Neural-network predictions for known or invented materials.

ML-r²SCAN with HSE06 band edges run on Be2Ge2As3P [C2, No. 5], Al(Ge) defect (remark: further charges may be stable) finished: transition level above valence band (0/-1) = 0.03 eV
ML-DD-RSH-CAM run on ZnZrNb2O8 [P2, No. 3], Li(Zn) defect (remark: further charges may be stable) finished: transition level above valence band (0/-1) = 1.61 eV
ML-r²SCAN with HSE06 band edges run on BaPt2S4 [P21/m], Ba vacancy (remark: further charges may be stable) finished: transition level above valence band (0/-1) = 0.26 eV
ML-HSE06 run on La2CuGaS5 [Cmc21, No. 36], V(Cu) defect (remark: further charges may be stable) finished: transition level above valence band (0/-1) = 0.12 eV
ML-HSE06 run on Sn3O4 [P21/c, No. 14], Ag(O) defect (remark: further charges may be stable) finished: transition level above valence band (0/-1) = 1.65 eV
ML-r²SCAN with HSE06 band edges run on t-ZrO2, La(Zr) defect (remark: further charges may be stable) finished: transition level above valence band (0/-1) = 0.90 eV
ML-r²SCAN with HSE06 band edges run on cubic perovskite CsMgF3, Cs(Mg) defect (remark: further charges may be stable) finished: transition level above valence band (0/-1) = 3.19 eV
ML-DD-RSH-CAM run on LiNbO2 [P63/mmc], interstitial H (remark: further charges may be stable) finished: transition level above valence band (0/-1) = 2.14 eV
ML-r²SCAN with HSE06 band edges run on Mg3Al2Si3O12 garnet, Li(Mg) defect (remark: further charges may be stable) finished: transition level above valence band (0/-1) = 1.61 eV
ML-HSE06 run on Sn(OH)Br [P42/nmc, No. 137], N(O) defect (remark: further charges may be stable) finished: transition level above valence band (0/-1) = 0.52 eV
ML-r²SCAN with HSE06 band edges run on Ge [Fd-3m, No. 227], Ga(Ge) defect (remark: further charges may be stable) finished: transition level above valence band (0/-1) = 0.03 eV
ML-HSE06 run on MgZn3SbCl13 [R3m, No. 160], V(Cl) defect (remark: further charges may be stable) finished: transition level above valence band (0/-1) = 2.08 eV
ML-HSE06 run on Zr8O8TeSe7 [R3, No. 146], V(Te) defect (remark: further charges may be stable) finished: transition level above valence band (0/-1) = 1.92 eV
ML-r²SCAN with HSE06 band edges run on Ca2Sn [Pnma], Al on Sn's site (remark: further charges may be stable) finished: transition level above valence band (0/-1) = 0.09 eV
ML-HSE06 run on Ba2YSbO6 [Fm-3m, No. 225], Cr(Sb) defect (remark: further charges may be stable) finished: transition level above valence band (0/-1) = 1.30 eV
ML-DD-RSH-CAM run on BaTe3 [P-421m], N on Te's site (remark: further charges may be stable) finished: transition level above valence band (0/-1) = 0.70 eV